compound	space group	system	theory	remark	result
HfSn7	Immm	(032) surface	ML-r2SCAN	-	surface energy σ 0.5 J m⁻²
MgTi6V9Fe8O42	P2/m	-	ML-r²SCAN+U	-	estimated energy band gap 0.5 eV
CaIn5Ga7Cu6Ir4	P4/m	-	ML-r2SCAN	-	B0 120 GPa
Mn3S4	Cmmm	-	ML-r²SCAN+rVV10	-	formation energy -0.9 eV atom⁻¹
Cd7ZnAl8O8N8	P1	-	ML-HSE06	-	estimated energy band gap 2.3 eV
indium arsenide/In0.5Al0.0625Ga0.4375As on GaAs(001)	-	-	ML-HSE06 with spin–orbit coupling	this method failed a lab check	VBO (first layer − the second layer) 0.2 eV
TlLiO	Pnma	(101) slab	ML-r2SCAN	-	surface energy σ 0.2 J m⁻²
P (phosphorus)	Cmce	Sc in dilute solid solution	ML-r²SCAN+rVV10	-	enthalpy of solution from the pure element -1.4 eV